Estimated by a model fitted to DFT

When the Nb<sub>2</sub>C(01−11)–V(110) interface is calculated with ML-r2SCAN+rVV10 (remark: this method has passed no lab check, and failed one on pairs that react), the work of separation is 4.7 J/m².
When the MoP(10-10)/Y<sub>5</sub>Si<sub>3</sub>(10-10) interface is calculated with ML-r2SCAN+rVV10, the work of separation is 3 J/m².
We ran ML-r2SCAN+rVV10 on the MoB<sub>2</sub>(10-14)/Ag<sub>2</sub>SO<sub>4</sub>(011) interface (remark: this method failed a lab check: work of separation) and found that its work of separation is 1.5 J/m².
When the B-terminated MgB<sub>2</sub>(0001)–Pd(001) interface is calculated with ML-r2SCAN+rVV10 (remark: this method has passed no lab check, and failed one on pairs that react), the work of separation is 4.4 J/m².